These calculated values have been blurred a little, so none is exact.

Using approximate DFT-HSE06, we find that the migration barrier (within the (0 0 1) plane) for migration of the Ni interstitial in bulk 2H-molybdenum(IV) sulfide (P63/mmc, neutral) is 1.18 eV.
Approximate DFT-r2SCAN upper bound on the migration barrier (in all three dimensions) for Mo migration by the interstitial mechanism in HfSiO4 (I41/amd, zircon-type, charge +2, unpaired electrons: 2): 3.8 eV.
Q: What is the approximate r2SCAN (VASP, relaxed, spin orbit: False) segregation energy from the bulk for In for Si in plane 2 (site 4, with 1 Ti and 4 Si as neighbours) at a contact of amorphous Ti0.50Si0.50 on Si, sample 7? A: about -1.99 eV.
If you need the lowest energy found relative to the nearest pair (charge +1, 4.51 Å apart) for a Si-on-Ga substitution paired with an Al-on-Ga substitution in InGaZnO4 (indium gallium zinc oxide) (P2/m, chemically ordered alloy), approximate DFT-r2SCAN gives about 0.13 eV.
Turning to the Rh Σ11(113) grain boundary with Si substituted at the tight site in a 2-fold supercell, the approximate r2SCAN (VASP, on a learned potential's structure, coarse mesh) segregation energy per defect amounts to about 0.35 eV.
